{"compound": "Co4 Fe3 Si1", "space_group": "P4/mmm, no. 123", "method": "ML-r²SCAN", "daylight through a 10 nm film [%]": 19.1}
{"compound": "La1 Ru1 Ta14", "space_group": "P-62m, no. 189", "method": "ML-r²SCAN", "cohesive energy [eV/atom]": 7.59}
{"compound": "Ca1 F7 Ni1 Y1", "space_group": "P2_1, no. 4", "method": "ML-r2SCAN+U", "widest phonon gap [cm-1]": 6}
{"compound": "interface of Mg0.3125Zn0.6875O with In0.1875Al0.8125N on a (0001) AlN substrate", "method": "ML-HSE06 + spin-orbit coupling", "estimated second layer's gap [eV]": 3.39}
{"compound": "Cu1 Sb3 Zr5", "space_group": "P2_1/m, no. 11", "method": "ML-r²SCAN", "remark": "probably metallic, and in good metals electrons carry most of the heat", "minimum lattice thermal conductivity [W/(m K)]": 0.800}
{"compound": "CaGaAg2", "space_group": "P4/mmm", "method": "ML-r²SCAN", "highest plasma frequency [eV]": 6.63}
{"compound": "CsScTe2", "space_group": "Pmm2", "method": "ML-r2SCAN+rVV10", "gap slope with pressure [meV/GPa]": -66}
{"compound": "Cu4 Mg3 Si4", "space_group": "Immm, no. 71", "method": "ML-r²SCAN", "least unscreened plasma energy over polarisations [eV]": 4.49}
{"compound": "Ag2 Ba1 Pd4 Sc1", "space_group": "R-3m, no. 166", "method": "ML-r²SCAN", "mean interband ε2 from 800 to 2500 nm": 30.1}
{"compound": "MnRh4Pd2", "space_group": "R-3m", "method": "ML-GGA-PBEsol", "largest atomic moment [μB]": 2.99}
{"compound": "Ca8Ir2Zn", "space_group": "Cm", "method": "ML-r²SCAN", "spin polarisation of current [%]": -2}
{"compound": "TaSi2 (11−21) (C40 structure) with a Rh (001) overlayer", "method": "ML-r2SCAN+rVV10", "spacing [Å]": 1.59}
{"compound": "Cu2 Sb2 Se7 Te2 Zn5", "space_group": "P-1, no. 2", "method": "ML-r²SCAN", "refractive index": 3.17}
{"compound": "Y3CoZn2", "space_group": "P4/nmm", "method": "ML-r²SCAN", "states at the Fermi level [per eV per atom]": 0.622}
{"compound": "Ge1 O8 Pd1 Sr4", "space_group": "Pmna, no. 53", "method": "ML-r²SCAN", "vibrational free energy (200 K) [meV/atom]": 42.2}
{"compound": "Ca3 Ga1 In3 Sc4 Sr1 Ta4", "space_group": "Amm2, no. 38", "method": "ML-r²SCAN", "interband ε2 (0.75 eV)": 36.6}
{"compound": "Au4 Sr3 Zn4", "space_group": "Immm, no. 71", "method": "ML-r²SCAN", "lowest plasmon [eV]": 9.1}
{"compound": "K2TcF6", "space_group": "P-3m1", "method": "ML-r2SCAN shifted to the HSE06 gap", "refractive index at 589 nm (across c)": 1.56}
{"compound": "O4 S1 Ti1", "space_group": "P1, no. 1", "method": "ML-r2SCAN+U shifted to the HSE06 gap", "onset of direct absorption at 1 per μm [eV]": 2.99}
{"compound": "Ta10SiSn5Ge4", "space_group": "P4mm", "method": "ML-r²SCAN", "states at the Fermi level [per eV per atom]": 0.390}
{"compound": "H4 K2 Mg3 O12 P4", "space_group": "R-3m, no. 166", "system": "at 300 K", "method": "ML-r2SCAN+U", "median free path (heat carriers) [nm]": 18.4}
{"compound": "NaCuAl2Te4", "space_group": "Pc", "method": "ML-r2SCAN+rVV10", "gap slope with pressure [meV/GPa]": 97}
{"compound": "Fe2 Hf2 In2 Pd1 Ru1", "space_group": "P-4m2, no. 115", "method": "ML-r²SCAN", "magnetic moment [μB per atom]": 0.000}
{"compound": "O6 Rb6 Te1", "space_group": "R-3, no. 148", "method": "ML-r2SCAN shifted to the HSE06 gap", "refractive index at 589 nm (across c)": 1.76}